Surrogate-model predictions

wurtzite ZnO (P63mc), one Se atom in place of a host O atom and substitutional Na on the Zn site on neighbouring sites
functional: ML-estimated HSE06
remark: shallow levels aren't counted
thermodynamic charge transition level (+1/0) from the valence band: 0.86 eV